Calculated results with some random noise added

| Compound | System | Functional | Remark | Trap level E_t − E_v (+3/+2) [eV] |
|---|---|---|---|---|
| sapphire (aluminum oxide) | Ca-vacancy pair (Ca_Al–V_Al) | approximate hybrid DFT (HSE06) | Ca_Al–v_Al(+3) can rearrange into a lower defect; the host may rearrange around Ca_Al–v_Al(+3); Ca_Al–v_Al(+2) can rearrange into a lower defect; the host may rearrange around Ca_Al–v_Al(+2); Ca_Al–v_Al can rearrange into a lower defect | -0.23 |